Estimated by a model fitted to DFT

| crystal | space group | system | theory | result |
|---|---|---|---|---|
| diamond | - | Se interstitial [0] | ML-r2SCAN | kinetic barrier to long-range diffusion 4.9 eV |
| zinc-blende GaP | - | interstitial Te atoms carrying total charge +2 | surrogate HSE06 | migration enthalpy 1.46 eV |
| ZrO2 | - | Na in interstitial configuration, q = +1, tetragonal | ML-r2SCAN | migration barrier 1.98 eV |
| hexagonal La2O3 | - | Ni_La with a neighbouring V_La in the -2 charge state | estimated HSE06 | kinetic barrier to long-range diffusion 1.91 eV |
| SiC | F-43m | migration of interstitial hafnium, 3C, charge +2 | ML-predicted r2SCAN | energy barrier for diffusion (excluding formation) 1.92 eV |
| TiO2 | I41/amd | Be hopping via vacancies, anatase, on Ti's site, paired with a vacancy of Ti, charge -6 | ML-estimated HSE06 | hopping barrier for long-range diffusion 1.9 eV |
| YF3 | - | interstitial Hf atoms [0], orthorhombic | surrogate HSE06 | migration barrier 1.21 eV |
| ZnSe | F-43m | S(i) [+2], zinc-blende | ML-HSE06 | migration enthalpy 0.92 eV |
| zinc-blende CdTe | - | Cu_Cd–V_Cd complex, q = -2 | ML-predicted r2SCAN | kinetic barrier to long-range diffusion 1.24 eV |
| Ti | - | P_Ti–V_Ti pair, hcp | estimated r2SCAN | long-range migration barrier 1.22 eV |
| ZnO | - | Mo_int^+2, wurtzite | ML-predicted HSE06 | kinetic barrier to long-range diffusion 1.12 eV |
| LaAlO3 | - | Lu in interstitial configuration [+1], rhombohedral | ML-r2SCAN | kinetic barrier to long-range diffusion 1.53 eV |
| ZnTe | - | mobile interstitial Be [+2], zinc-blende | ML-estimated r2SCAN | rate-limiting migration barrier 0.55 eV |
| HfO2 | P21/c, #14 | vanadium interstitial migration, monoclinic, net charge +5 | ML-DFT (r2SCAN) | migration barrier 2.15 eV |
| BN | - | N-site Se with an adjacent N vacancy, q = +2, zinc-blende | ML-predicted HSE06 | hopping barrier for long-range diffusion 7.2 eV |
| AlAs | F-43m | Ge migration by the interstitial mechanism, zinc-blende, charge 0 | surrogate r2SCAN | diffusion barrier 0.99 eV |
| TiC | Fm-3m | Cr_Ti–V_Ti complex, rock-salt | estimated r2SCAN | migration barrier 5.2 eV |
| GaN | P63mc | diffusing P interstitials with charge +5, wurtzite | estimated HSE06 | migration barrier 2.48 eV |
| Al2O3 | R-3c | interstitial Si diffusion, corundum, charge -2 | ML-estimated r2SCAN | long-range migration barrier 1.78 eV |
| fluorite CaF2 | - | Ge on the Ca site paired with a Ca vacancy [0] | ML-r2SCAN | migration barrier 1.94 eV |
| SiO2 | - | N on O moving with a neighbouring V_O in charge state +3, α-quartz | estimated r2SCAN | migration barrier 3.33 eV |
| Ge | Fd-3m | +3 state of Lu on interstitial sites, diamond-cubic | ML-HSE06 | migration barrier 1.42 eV |
| BeO | - | Ta_Be–V_Be complex [-1], wurtzite | surrogate r2SCAN | migration energy 2.46 eV |
| Y2O3 | Ia-3 | As migration by the interstitial mechanism, bixbyite, charge +1 | ML-estimated HSE06 | migration barrier 1.11 eV |
| Ir | - | Au_Ir–V_Ir complex, fcc | ML-estimated r2SCAN | migration barrier 2.48 eV |
| Y3Al5O12 | Ia-3d | Ru interstitial [+1], garnet | ML-estimated HSE06 | migration enthalpy 1.06 eV |
| fluorite-type NiSi2 | - | Mn_Si bound to a nearest-neighbour Si vacancy | ML-predicted r2SCAN | kinetic barrier to long-range diffusion 1.82 eV |
| Si | - | Sb interstitial in the 0 charge state, diamond-cubic | ML-r2SCAN | diffusion barrier 0.84 eV |
| rutile GeO2 | - | N(O) diffusing via V(O) with charge +3 | ML-HSE06 | long-range migration barrier 2.19 eV |
| zinc-blende GaSb | - | Ti_Ga-V_Ga pair in the +1 charge state | ML-estimated r2SCAN | rate-limiting migration barrier 1.78 eV |
| HfSiO4 | I41/amd | Te_int [0], zircon-type | surrogate r2SCAN | migration enthalpy 0.34 eV |
| crystalline InGaZnO4, with Ga and Zn ordered in rows | - | +2 state of the interstitial Ta atom | ML-estimated r2SCAN | hopping barrier for long-range diffusion 1.09 eV |